Neural-network predictions for known or invented materials (not simulated directly)

Q: What does ML-r2SCAN give for Cu6Pd3Te5 (I4/mmm, No. 139)?
A: The smallest intraband plasma frequency is 2.53 eV.